Machine-learning estimates for known or invented materials (not simulated directly).

| compound | space group | theory | result |
|---|---|---|---|
| GdNiAs | P63/mmc, No. 194 | ML-DFT-r2SCAN | spin polarization at the Fermi level 38 % |
| potassium hexafluorogermanate | P2/c, No. 13 | ML-r2SCAN shifted to the HSE06 gap | refractive index extrapolated to infinite wavelength 1.404 |